Estimates, from a fitted model

compound | ML-estimated band gap E_g [eV]
Ba3Y2Si3O12 is 6.39
CsYGe<sub>0.03</sub>Te<sub>2.97</sub>O<sub>8</sub> is 3.44
CdIn<sub>4</sub>As<sub>3.6</sub>Si<sub>0.4</sub>Se is 0.65
Cs<sub>2</sub>SnI<sub>5.67</sub>Br<sub>0.33</sub> is 1.27
In<sub>0.2</sub>TlBi<sub>0.8</sub>S<sub>2</sub> is 0.85
Fe<sub>1.9</sub>Cu<sub>0.1</sub>O<sub>3</sub> is 2.20
KF<sub>0.01</sub>Cl<sub>0.99</sub> is 8.41
ordered InSi<sub>0.5</sub>Sn<sub>0.5</sub>Se<sub>3</sub> is 1.64
Ge<sub>0.08</sub>Pb<sub>0.92</sub>Se is 0.23
PrNbO4 is 4.52
RbGa<sub>2</sub>AgS<sub>4</sub> is 2.71
TeBr<sub>0.4</sub>I<sub>0.6</sub> is 1.16
Ba<sub>3</sub>V<sub>2</sub>TaO<sub>9</sub> is 0.91
Mg<sub>0.53</sub>Ba<sub>0.47</sub>SiN<sub>2</sub> (Pna2<sub>1</sub>, No. 33) is 4.61
CsSbW<sub>2</sub>S<sub>6</sub> is 1.50
Bi<sub>1.62</sub>Sb<sub>0.38</sub>Te<sub>3</sub> is 0.15
Cd<sub>0.75</sub>Al<sub>2.1</sub>Li<sub>0.05</sub>Na<sub>0.15</sub>Te<sub>4</sub> is 2.13
Na2CdGa2SnTe7 is 1.22
Pr<sub>2</sub>H<sub>8</sub>O<sub>7</sub> is 5.57
EuMg<sub>3</sub>Mn<sub>4</sub>O<sub>12</sub> is 1.32
Rb<sub>2</sub>Te<sub>3</sub>Ir<sub>3</sub>O<sub>16</sub> is 1.01
TlPAu<sub>0.99</sub>Ag<sub>0.01</sub>Se<sub>3</sub> is 1.75
Al<sub>2</sub>O<sub>2.85</sub>S<sub>0.15</sub> is 7.11
AgDy(BrO3)4 is 3.33
Cs<sub>4</sub>SbPbI<sub>7</sub>Cl<sub>8</sub> is 1.57
FeNaO6Se2 (Pnma) is 2.59
Zn0.97Sn0.03S (F-43m) is 3.47
Rb<sub>3</sub>SH is 3.50
Tl<sub>2</sub>SbP<sub>2</sub>S<sub>7</sub> is 2.24
LiSb<sub>3</sub>BaTe<sub>6</sub> is 0.54
Ba2PrGaS5 is 3.05
Sr<sub>1.5</sub>Ca<sub>1.5</sub>IrO<sub>6</sub> is 1.03